Crystal & Symmetry & System & Theory & Surface energy [J/m2] \\
\hline
Fe6NiIr & Cmmm & (001) surface & ML-r²SCAN & 2.49 \\
La4P2TeS & P2/m & (1 3 0) surface & ML-r2SCAN+rVV10 & 0.75 \\
Ac3Cu4Ge4 & Immm & (017) surface & ML-r²SCAN & 1.03 \\
Y3Pt2Sn4 & C2/m & (0 0 1) surface & ML-r²SCAN & 0.90 \\
K6MgCl8 & Fm-3m & (210) surface & ML-r²SCAN & 0.24 \\
YHfSi & I4/mmm & (114) surface & ML-GGA-PBEsol & 1.55 \\
NiZr3 & I4/mmm & (1 0 3) surface & ML-r2SCAN+rVV10 & 1.96 \\
SrV3O8 & C2/m & (100) surface & ML-r2SCAN+rVV10 & 0.66 \\